compound	functional	hole barrier from the film into the substrate [eV]
cubic CdTe(110)/hexagonal LiO(11-20)	ML-r2SCAN+rVV10 with HSE06 band edges	1.6
tetragonal LaCuOSe(101)/cubic BaSnO$_{3}$(110)	ML-r2SCAN+rVV10 with HSE06 band edges	2.7
tetragonal HgCdTe$_{2}$(100) [zincblende (110)]/hexagonal WSe$_{2}$(0001)	ML-r2SCAN+rVV10 with HSE06 band edges	0.0
rhombohedral Ge$_{4}$As$_{2}$Te$_{7}$(0001)/TiO$_{2}$(110) [P4$_{2}$/mnm], lattice match 2	ML-r2SCAN+rVV10 with HSE06 band edges	2.9
orthorhombic LaFeO$_{3}$(100)/orthorhombic CaH$_{2}$(001)	ML-r2SCAN+rVV10 with HSE06 band edges	-0.4
NaCl-type NaH(100)/trigonal CaMg$_{2}$Sb$_{2}$(10-11)	ML-r2SCAN+rVV10 with HSE06 band edges	-2.6
F-43m BP(110) on R-3m LiRhO2(10-14)	ML-r2SCAN+rVV10 with HSE06 band edges	0.7
cubic RbF(100)/cation-ordered rock-salt Li$_{3}$NbO$_{4}$(100)	ML-r2SCAN+rVV10 with HSE06 band edges	-1.7
trigonal GeO$_{2}$(10-11)/cubic SrTiO$_{3}$(100)	ML-r2SCAN+rVV10 with HSE06 band edges	-1.4
trigonal SrSb$_{2}$O$_{6}$(11-20)/cubic BAs(110)	ML-r2SCAN+rVV10 with HSE06 band edges	-3.9
cubic KCl(100)/antifluorite Li$_{2}$O(111)	ML-r2SCAN+rVV10 with HSE06 band edges	-2.3
hexagonal KSnAs(10-10)/tetragonal MgF$_{2}$(110)	ML-r2SCAN+rVV10 with HSE06 band edges	7.0
tetragonal AgAlSe$_{2}$(110)/scheelite-type CaZnF$_{4}$(001)	ML-r2SCAN+rVV10 with HSE06 band edges	4.6
trigonal GaPO$_{4}$(10-10)/trigonal SiO$_{2}$(10-10), lattice match 3	ML-r2SCAN+rVV10 with HSE06 band edges	-0.3
cubic LiCl(100)/tetragonal Ag$_{2}$BaGeS$_{4}$(001)	ML-r2SCAN+rVV10 with HSE06 band edges	-2.7
Pnma Sb2S3(100) on Cmcm Ta3N5(001)	ML-r2SCAN+rVV10 with HSE06 band edges	-0.2